Learned estimates of DFT results for known or invented materials (not simulated directly)

Calculations on BeSiP2 (I-42d) with ML-r²SCAN yield a hole polaron mass of 0.45 m_e.
Calculations on CaLi2S2 (P-3m1) with ML-r²SCAN yield a hole polaron mass of 1.54 m_e.
Calculations on orthorhombic GaAl<sub>4</sub>Sb<sub>5</sub> (#44) with ML-r²SCAN yield a hole polaron mass of 0.37 m_e.
With ML-r²SCAN, we obtain for tetragonal Zn<sub>2</sub>GeSiAs<sub>4</sub> (#82) a hole polaron mass of 0.252 m_e.
Calculations on Mg2CdSe3 (P63/mcm) with ML-r²SCAN yield a hole polaron mass of 1.26 m_e.
With ML-r2SCAN+rVV10 and r2SCAN, we obtain for orthorhombic KCdSb (#62) a hole polaron mass of 0.45 m_e.
With ML-r2SCAN+rVV10 and r2SCAN, we obtain for orthorhombic TaTl<sub>4</sub>Se<sub>4</sub>Br<sub>6</sub> (#57) a hole polaron mass of 2.80 m_e.
With ML-r2SCAN+rVV10 and r2SCAN, we obtain for tetragonal Sr<sub>3</sub>Sc<sub>3</sub>Cr<sub>5</sub>Ag<sub>4</sub>S<sub>17</sub> (#82) a hole polaron mass of 1.49 m_e.
Calculations on orthorhombic Ba<sub>3</sub>Sr<sub>2</sub>Sn<sub>5</sub>O<sub>15</sub> (#62) with ML-r²SCAN yield a hole polaron mass of 7.5 m_e.
Calculations on monoclinic Sr<sub>3</sub>V<sub>2</sub>NiP<sub>6</sub>O<sub>24</sub> (#12) with ML-r²SCAN yield a hole polaron mass of 9.6 m_e.
With ML-r2SCAN+rVV10 and r2SCAN, we obtain for triclinic Ba<sub>2</sub>MgCdSe<sub>14</sub>S<sub>2</sub> (#2) a hole polaron mass of 1.70 m_e.
With ML-r2SCAN+rVV10 and r2SCAN, we obtain for LaY3Tl4Te8 (Pnnm) a hole polaron mass of 0.290 m_e.